Output of a DFT surrogate for real and hypothetical materials:

Within ML-r²SCAN, the (10-1) facet of zirconium niobium nitride (Zr5NbN6) (space group No. 12) is found to have a surface energy of 1.5 J/m^2.